Neither calculated nor measured, every value below is a machine-learned model's estimate of what the named method would find. Some random noise has been added.

Modelling a substitutional Ga atom at the buried interface of YRh$_5$-covered Ge(111) (remark: an idealized interface) with surrogate DFT-r2SCAN, one finds that the dopant segregation energy (positive if the dopant prefers the semiconductor interior to every interface site) is -0.3 eV.
Result for Nb at an interstitial site placed at the V$_5$Si$_3$-on-SiGe(110) interface (remark: an idealized interface), surrogate DFT-r2SCAN level, segregation energy (final minus initial energy as the dopant leaves the semiconductor interior for the best interface site): -2.92 eV.
Result for a single S interstitial where TaNi$_2$ meets Si(111) (remark: an idealized interface), surrogate DFT-r2SCAN level, minimum segregation energy (interface minus semiconductor interior, at the most favourable site): about -1.4 eV.
The interface segregation energy that surrogate DFT-r2SCAN assigns to interstitial Au at the boundary between Si(100) and a film of a-Al$_2$O$_3$ (remark: an idealized interface; a learned potential made the glass) is -1.6 eV.
For reference, the surrogate DFT-r2SCAN bulk-to-interface segregation energy for the Cl_i defect at an interface site in the NbCr$_2$/Si(111) stack (remark: an idealized interface) is -3.3 eV.
For As on a host lattice site at the plane of contact between Ti$_2$Pd$_3$ (relaxed from COD 1522188) and SiGe(100) (remark: an idealized interface), surrogate DFT-r2SCAN gives the dopant segregation energy as about -1.2 eV.
With surrogate DFT-r2SCAN, the bulk-to-interface segregation energy for the Ir$_2$Si/Ge(100) interface with an interstitial Cl atom (remark: an idealized interface) is -2.2 eV.
Property: interfacial segregation energy; system: the P-on-Si substitution at the Si(100) face beneath a layer of Er$_2$Pt (relaxed from COD 1524412) (remark: an idealized interface); surrogate DFT-r2SCAN value: -1.48 eV.
[surrogate DFT-r2SCAN] The energy of segregation (dopant at the optimal interface site minus dopant in the semiconductor) for the Nb$_3$Ge (A15)/SiGe(110) heterointerface hosting a single Sn atom replacing Si (remark: an idealized interface) is 0.0 eV.
Modelling interstitial C sitting between the LaIr$_2$ film and the Si(110) surface (remark: an idealized interface) with surrogate DFT-r2SCAN, one finds that the segregation energy (final minus initial energy as the dopant leaves the semiconductor interior for the best interface site) is -2.4 eV.
For reference, the surrogate DFT-r2SCAN segregation energy per atom (most stable interface position minus a position inside the semiconductor) for the S_Si substitutional defect at the Pd$_2$Ga/Si(110) interface (remark: an idealized interface) is about -1.9 eV.
The segregation energy that surrogate DFT-r2SCAN assigns to a substitutional P atom where Ta$_2$Co meets Si(100) (remark: an idealized interface) is -1.0 eV.
